Within ML-DFT (r2SCAN), the (110) surface of Ba3TeO6 (P21/c) (from the bulk band edges) is found to have an ionization energy of 4.5 eV.

Within ML-r2SCAN+rVV10 with HSE06 band edges, a Zn_Ag center in tetragonal AgZn2LuO4 (I-42m, No. 121) (remark: further charges may be stable) is found to have a (0/+1) defect level above the top of the valence band of 1.9 eV.

The (010) surface plane of monoclinic K3MoO3(PO4) (C2/m, No. 12) (from the bulk band edges) was studied in ML-hybrid DFT (HSE06), where its ionization energy equals 5.7 eV.

Within ML-DFT (r2SCAN), Co-Fe-Zr-B glass (17 at.% Fe, 16 at.% Zr and 8 at.% B, balance Co) (remark: a learned potential made the glass) is found to have a material density of 8.0 g/cm^3.

Ti2N(111) (P4_2/mnm) on a Sb2TeSe2(0001) (R3m) substrate was studied in ML-r2SCAN+rVV10 with HSE06 band edges (remark: this method failed a lab check), where its Schottky barrier to the conduction band equals -0.2 eV.

orthorhombic CsAuI2Br2 (Fmmm, No. 69) was studied in ML-r2SCAN+rVV10, where its effective mass of holes equals 0.8 m_e.

W(110) deposited on TiSi2(010) (C49 type) was studied in ML-r2SCAN+rVV10 (remark: this method failed a lab check), where its interfacial cleavage energy equals 4.5 J/m².

Within ML-DFT (r2SCAN), tetragonal AlNb8B7O32 (I-42m, No. 121) is found to have a predicted bandgap of 3.0 eV.